Machine-learning estimates, not calculations

ML-HSE06 predicts that palladium on the silicon site paired with a lithium interstitial in diamond cubic Si has a binding energy for E_F pinned at the conduction band's bottom of 0.9 eV.